Neural-network predictions for real and hypothetical materials (not first-principles results).

| compound | symmetry | case | method | remark | result |
|---|---|---|---|---|---|
| Al9Ge3Sb3Pd2S2 | P-1 | - | ML-r2SCAN and r2SCAN+rVV10 | - | static permittivity 15.1 |
| amorphous Mg39Si37Ta24 oxynitride with 34% N | - | - | an ML model of a learned potential | - | density 4.57 g/cm³ |
| orthorhombic Cr3C2(001) on top of cubic ZnSe(110) | - | - | ML-r2SCAN+rVV10 with HSE06 band edges | this method failed a lab check | electron barrier 0.30 eV |
| bismuth titanate | P-1 | - | ML-r2SCAN+U | - | bulk modulus 96 GPa |
| P21/c ZrO2(111) on P63/mmc InGaO3(10-12) | - | - | ML-r2SCAN+rVV10 with HSE06 band edges | - | valence offset (film less substrate) 0.41 eV |
| Ru(0001)/orthorhombic perovskite-type LaGaO3(010) | - | - | ML-r2SCAN+rVV10 | this method failed a lab check | work of separation 2.43 J/m² |
| lanthanum oxide La2O | P2 | - | ML-DFT (r2SCAN) | - | energy of formation -2.02 eV/atom |
| C11H10Cl2CuIN2S2(1-10) surface | P-1 | from the bulk band edges | ML-hybrid DFT (HSE06) | - | ionization energy 5.23 eV |
| amorphous Ge8Sb56Te8Se28 | - | - | ML-r2SCAN+rVV10 | a learned potential made the glass | Young's modulus 26.2 GPa |
| Ca2CuTeO6 | P1 | - | ML-hybrid DFT (HSE06) | - | electronic permittivity 3.67 |
| K-Ag-Cd compound KAg5Cd7 | P3m1 | - | ML-DFT (r2SCAN) | - | plasma frequency 5.14 eV |
| YIr/CdSe(000-1) metal-semiconductor junction | - | - | ML-r2SCAN with HSE06 band edges | this method failed a lab check | electron barrier -0.08 eV |
| yttrium scandium nitride YSc2N3 | P-3m1 | magnesium at the scandium position | ML-hybrid DFT (HSE06) | further charges may be stable | transition level above valence band (0/-1) 0.00 eV |
| Hf-Cu-Al compound Hf2CuAl6 | Fm-3m | - | ML-DFT (r2SCAN) | - | plasma frequency 4.18 eV |
| orthorhombic MoP2(010) on top of rhombohedral YOF(0001) | - | - | ML-r2SCAN+rVV10 with HSE06 band edges | this method failed a lab check | electron barrier 3.85 eV |
| magnesium cadmium oxide Mg5CdO6 | C2/m | lithium at the cadmium position | ML-r2SCAN with HSE06 band edges | further charges may be stable | transition level above valence band (0/-1) 0.71 eV |
| PdCu/GaP(110) metal-semiconductor junction | - | - | ML-r2SCAN with HSE06 band edges | this method failed a lab check | electron barrier 1.29 eV |
| monoclinic HfTe3(001)/orthorhombic GeS(100) | - | - | ML-r2SCAN+rVV10 | this method failed a lab check | work of separation 0.34 J/m² |
| Ag(001)/rutile-type SnO2(100) | - | - | ML-r2SCAN+rVV10 | this method failed a lab check | work of separation 0.99 J/m² |
| trigonal Te(10-10)/trigonal Se(10-10) heterojunction | - | - | ML-r2SCAN+rVV10 with HSE06 band edges | - | valence offset (film less substrate) 0.70 eV |
| Hg2Cu6ZrHf2La2 | R3m | - | ML-DFT-PBEsol | - | shear modulus 34.4 GPa |
| lutetium oxychloride | R-3m | - | ML-DFT (r2SCAN) | - | electronic permittivity by r2SCAN 3.48 |
| calcium beryllium nitride CaBe8N6 | I-4 | - | ML-DFT (r2SCAN) | without LO-TO splitting | top optical phonon 950 cm-1 |
| MoCl2O6F2 | Pna21 | - | ML-DFT (r2SCAN) | - | predicted band gap 2.39 eV |